A fitted model's guesses for real and hypothetical materials (not calculations):

When Ni2VO5 [P-1, #2] is calculated with ML-HSE06 hybrid DFT, the min(E_non-FM) − E_FM is -7 meV per magnetic atom.
We ran ML-r2SCAN meta-GGA on Sc3NpTe [R-3c, #167] and found that its universal elastic anisotropy index is 0.62.
When IrAg4V5 [Pmmn, #59] is calculated with ML-r2SCAN meta-GGA, the universal elastic anisotropy index is 1.08.
When Ni7BiP2 [I4/mmm, #139] is calculated with ML-r2SCAN meta-GGA, the elastic constant C33 is 249 GPa.